None of the values below was calculated or measured; each is a machine-learned estimate of what the named method would yield. Some random noise has been added.

For an interface between YB2 and Ge(001) containing carbon on the Ge sublattice (remark: an idealized interface), the bulk-to-interface transfer energy (dopant energy at the best interface site minus that in the semiconductor) expected from estimated r2SCAN is -0.8 eV.
The estimated r2SCAN number for the segregation energy of substitutional phosphorus at the buried interface of CuAl-covered Si(001) (remark: an idealized interface) is about -1.2 eV.
Entry for a substitutional gallium atom in the interfacial region of Ir2Si/Si(111) (remark: an idealized interface): estimated r2SCAN segregation energy (final minus initial energy as the dopant leaves the semiconductor interior for the best interface site) = about -0.4 eV.
What does estimated r2SCAN give for the solute segregation energy (energy with the dopant at its preferred interface site less that with it in the semiconductor) of NiAs on Ge(001) with carbon on a host lattice site at the interface (remark: an idealized interface)? -0.66 eV.
Result for the Cl_i defect located at the Si(001)/Be5Au boundary (remark: an idealized interface), estimated r2SCAN level, solute segregation energy (energy with the dopant at its preferred interface site less that with it in the semiconductor): -3.8 eV.
For the Mo_i defect where Hf5Ge3 (Mn5Si3 type) meets Si(001) (remark: an idealized interface), the segregation energy per dopant atom expected from estimated r2SCAN is -2.7 eV.
For the Mo (bcc)/Si(001) heterointerface hosting the Ta_i defect (remark: an idealized interface), the dopant segregation energy (positive if the dopant prefers the semiconductor interior to every interface site) expected from estimated r2SCAN is about -2.03 eV.
If estimated r2SCAN is used for an interface between Gd3Si5 (AlB2 type with ordered vacancies) and Ge(111) containing interstitial manganese (remark: an idealized interface), the resulting interfacial segregation energy (energy at the preferred interface site, taking the semiconductor interior as zero) is -3.4 eV.
If estimated r2SCAN is used for boron occupying one Si site at the Mo2C/Si(110) interface (remark: an idealized interface), the resulting interfacial segregation energy is -0.7 eV.
